Estimates, from a fitted model

For each compound: ML-estimated band gap energy [eV]; ML-estimated ΔH_f [eV per atom]; ML-estimated thermal conductivity k [W/m·K]; ML-estimated hardness [GPa]; ML-estimated linear thermal expansion coefficient [10⁻⁶/K]
Cr0.1Gd1.9O3 is 4.88 -3.72 3.61 8.0 9
SrCa2Y2Se6 is 2.60 -2.21 1.63 2.49 13
Cu6La3O14Sr3 is 1.63 -2.23 4.38 6.2 15
CdS3 is 2.30 -0.39 1.61 1.72 13
GdGeKSe4 [P21] is 2.33 -1.27 0.94 1.92 18
P2SbSe6Tl is 1.70 -0.25 0.67 1.21 17
Gd0.3Y0.7V2BiO8 is 2.72 -2.57 2.21 5.1 6.0
Ga1.9Cu0.06Se2.94 is 2.02 -0.80 2.30 3.61 10
SrMnSeF is 2.11 -2.39 3.20 2.68 16
RbCa2P5O15 is 7.71 -2.77 1.70 4.72 15
Cs2AgBi0.77Sb0.23Br6 is 2.14 -1.25 0.341 0.74 25
Hg0.14Zn0.86Se [P63mc] is 1.81 -0.77 1.86 1.43 7.4
Zr0.2Nb0.8Se3 is 0.65 -0.84 1.19 2.48 13
Y0.96Ga0.04OF is 7.12 -4.23 4.86 6.4 13
Tb0.75Y0.25CrO3 is 3.07 -3.20 3.17 13.9 9
GaP0.98Sn0.02 is 2.21 -0.51 44.7 8.9 5.0
Al(GaS2)3 is 3.32 -1.13 1.78 4.62 9
Br4Cl2Cs2Te is 2.32 -1.30 0.382 0.72 41
NbIS4 is 1.42 -0.63 2.09 1.61 21
Sr0.6Ba1.4MgSi2O7 is 6.48 -3.34 1.67 6.4 11
As3Cs4SbSe7 is 1.60 -0.75 0.453 0.85 30
KLuP2S6 is 3.11 -1.11 1.14 2.21 18
Cd2Ge5Te5Se2 is 0.80 -0.29 0.66 1.40 15
Cu3O3Tb is 2.21 -1.76 1.43 3.99 10
AgF11Hf2Pd is 2.83 -3.09 1.39 3.77 10
CO11Si2Sr5 is 6.29 -3.18 1.52 5.0 13
Ba0.89Sr0.11O is 4.15 -2.87 1.28 3.70 16
AuK2NbS4 is 2.51 -1.06 0.89 1.17 29
Li4MgSe6Si2 is 3.10 -1.14 1.07 2.75 19
GdH2N0.99P0.01O5 is 4.90 -1.59 1.54 1.76 19
Sb2PdSe4 is 0.78 -0.31 1.32 1.03 15
CaLiP [F-43m] is 2.24 -1.19 6.2 4.61 16